# Surrogate-model predictions for known or invented materials (not first-principles results)

[ML-HSE06 + spin-orbit coupling] In0.5625Al0.4375As/Zn0.0625Cd0.9375Se on Zn0.125Cd0.875Se(001) (remark: this method failed a lab check): hole barrier from the first layer into the second = 0.66 eV
[ML-hybrid DFT (HSE06)] O8P2SiSr (No. 12), (1 1 2) slab, from the bulk band edges: ionization potential = 9.36 eV
[ML-DFT (r2SCAN)] Nb5Ru (No. 12): bulk modulus = 201 GPa
[ML-DFT (r2SCAN)] Bi7In7O24Y2 (No. 33): hole mass = 4.8 m_e